Calculated results with some random noise added

* monoclinic ordered Hf0.5Zr0.5O2 (Pc), Ta_Hf–H_i center, alloy in an ordered configuration: approximate hybrid DFT (HSE06) (remark: some electrons of Ta_Hf–H_i(-5) may be the host's own; Ta_Hf–H_i(-5) may not be converged; some electrons of Ta_Hf–H_i(-6) may be the host's own; Ta_Hf–H_i(-6) may not be converged; the host may rearrange around Ta_Hf–H_i(-6)) (6-/5-) charge transition level above the VBM 5.39 eV
* monoclinic HfO2, S_O–Li_i center: approximate hybrid DFT (HSE06) (remark: a level of S_O–Li_i may be missing) (+/3+) charge transition level above the VBM 1.69 eV
* diamond-cubic Ge, Al_Ge–N_Ge center: approximate hybrid DFT (HSE06) (2-/0) charge transition level above the VBM 0.58 eV
* hexagonal GaN, Cd_Ga–Sn_Ga center: approximate hybrid DFT (HSE06) (0/+) charge transition level above the VBM 0.11 eV
* monoclinic ZrO2, Ca_Zr–Mg_Zr center: approximate hybrid DFT (HSE06) (remark: the host may rearrange around Ca_Zr–Mg_Zr(0); the host may rearrange around Ca_Zr–Mg_Zr(-1)) (-/0) charge transition level above the VBM 1.21 eV
* 2H-MoS2 (P63/mmc), Cl on S's site next to F on S's site: approximate hybrid DFT (HSE06) (remark: Cl_S–F_S(+2) has its parts in two layers) (+/2+) charge transition level above the VBM 0.47 eV
* beta-Ga2O3, Si_Ga–Sn_Ga center: approximate hybrid DFT (HSE06) (remark: at or just beyond a band edge in HSE06) (0/2+) charge transition level above the VBM 4.13 eV
* cubic diamond (C), B_C–Sn_C center: approximate hybrid DFT (HSE06) (0/+) charge transition level above the VBM 1.11 eV